Machine-learning estimates, not calculations

HfO2(001) (P42/nmc)/BaS3(001) (P-421m); estimated r²SCAN+rVV10; work of separation 0.6 J/m^2
P63/mmc V2GaC(0001) on P42/mnm Ti2N(110); estimated r²SCAN+rVV10; work of separation 3.9 J/m^2
TiAl3(001) (I4/mmm)/SrH2(100) (Pnma); estimated r²SCAN+rVV10 (remark: this method failed a lab check: work of separation); work of separation 1.8 J/m^2
CuGaO2(01-12) (R-3m)/Rb2Te(110) (Fm-3m); estimated r²SCAN+rVV10; work of separation 0.7 J/m^2
Fm-3m Cu(110) on Pnma CaSnO3(010); estimated r²SCAN+rVV10 (remark: this method failed a lab check: work of separation); work of separation 1.7 J/m^2
Sr2B2O5(001) (P21/c)/HfSe3(001) (P21/m); estimated r²SCAN+rVV10; work of separation 0.4 J/m^2
Ta2Te3(20-1) (C2/m)/W2C(010) (Pbcn); estimated r²SCAN+rVV10; work of separation 1.8 J/m^2
ScB2(0001) (P6/mmm)/ScS(100) (Fm-3m); estimated r²SCAN+rVV10; work of separation 3.3 J/m^2
ThGe(100) (Fm-3m)/TaN(11-20) (P-62m); estimated r²SCAN+rVV10; work of separation 2 J/m^2
Zn(0001)–IrO2(101) (rutile type) interface; estimated r²SCAN+rVV10 (remark: this method has passed no lab check, and failed one on pairs that react); work of separation 2.2 J/m^2
Cr3C2(001) (Pnma)/GeS(100) (Pnma); estimated r²SCAN+rVV10 (remark: this method failed a lab check: work of separation); work of separation 2.4 J/m^2
Pm-3m PdCu3(111) on P3121 BeF2(10-10); estimated r²SCAN+rVV10 (remark: this method failed a lab check: work of separation); work of separation 0.5 J/m^2
Pnnm CuSe2(010) on I4/m Hf5Te4(100); estimated r²SCAN+rVV10; work of separation 0.7 J/m^2
Fm-3m NaI(100) on P63cm YInO3(10-10); estimated r²SCAN+rVV10; work of separation 0.9 J/m^2
ZrRu(111) (Pm-3m)/Ta2N(0001) (P-31m); estimated r²SCAN+rVV10; work of separation 5 J/m^2
FeCo(110) (Pm-3m)/NiTe2(0001) (P-3m1); estimated r²SCAN+rVV10; work of separation 2.1 J/m^2
In(110) (I4/mmm)/Hf2S(10-12) (P63/mmc); estimated r²SCAN+rVV10; work of separation 2.6 J/m^2
Sc(0001)–LaScO3(100) (orthorhombic perovskite type) interface; estimated r²SCAN+rVV10 (remark: this method failed a lab check: a work of adhesion's change between two substrates); work of separation 2.2 J/m^2
AgMg(110)–VSi2(0001) (C40 type) interface; estimated r²SCAN+rVV10 (remark: this method has passed no lab check, and failed one on pairs that react); work of separation 2.1 J/m^2
Yb(100) (Fm-3m)/LaSb(100) (Fm-3m); estimated r²SCAN+rVV10; work of separation 1.4 J/m^2
Cr(110) (Im-3m)/YAlO3(100) (Pnma); estimated r²SCAN+rVV10 (remark: this method failed a lab check: work of separation); work of separation 2.1 J/m^2
Fm-3m Cs2ZrCl6(110) on R-3c LaAlO3(11-20); estimated r²SCAN+rVV10; work of separation 0.6 J/m^2
RhTe(10-11) (P63/mmc)/Cs2S3(110) (Cmc21); estimated r²SCAN+rVV10 (remark: this method failed a lab check: work of separation); work of separation 0.7 J/m^2
Pnma IrGe(011) on R-3m CaCN2(01-12); estimated r²SCAN+rVV10 (remark: this method failed a lab check: work of separation); work of separation 1 J/m^2